# Approximate values from a learned model for real and hypothetical materials

With ML-r²SCAN+rVV10, without spin-orbit coupling, over all directions, we obtain for LuScS3 (space group Pnma) a conduction-band effective mass of 1.28 m_e.